# Estimates from a network trained on simulations for known or invented materials

ZnSrOSe [Cmc2₁]; ML-r²SCAN shifted to the HSE06 gap; theoretical maximum power conversion efficiency of a 0.5 μm thick solar cell from direct absorption: 2 %